Estimated by a model fitted to DFT

According to ML-HSE06, As substituting for N next to Hf on the Al site in wurtzite AlN [P63mc] (remark: shallow levels aren't counted) has a thermodynamic +1/0 level above the valence band of 4.57 eV.